CsHPu2O4 (Cmcm, no. 63) by ML-hybrid DFT (HSE06) → predicted band-gap energy 2.59 eV